These calculated values have been blurred a little, so none is exact

| formula | case | functional | complex binding energy with E_F at the conduction band's bottom [eV] |
|---|---|---|---|
| wurtzite ZnO | F substituting for O in the first coordination shell of F substituting for O | approximate HSE06 | -0.16 |